{"formula": "Be3Cd6Li6S8Te4", "sg": "P-1", "xc": "ML-r2SCAN+rVV10", "ε(0)": 9.5}
{"formula": "Ca2CoIrO6", "sg": "P21/c", "xc": "ML-r2SCAN+U and HSE06", "ε(0)": 19.6}
{"formula": "Gd7Ir8O26", "sg": "P1", "xc": "ML-r2SCAN+U, with HSE06's ε∞", "ε(0)": 17.5}
{"formula": "Na2BaMgBr6", "sg": "P21", "xc": "ML-DFT-r2SCAN", "ε(0)": 9.3}
{"formula": "Ag2BeSiS4", "sg": "Pc", "xc": "ML-r2SCAN+rVV10", "ε(0)": 8.2}
{"formula": "GeMnS2", "sg": "I-42d", "xc": "ML-DFT-r2SCAN", "ε(0)": 14.0}
{"formula": "CsTe2U", "sg": "P63/mmc", "xc": "ML-r2SCAN and r2SCAN+rVV10", "ε(0)": 11.4}
{"formula": "Hf3Ti3InSbO16", "sg": "Pmmm", "xc": "ML-r2SCAN+U, with PBEsol+U's ε∞", "ε(0)": 53.8}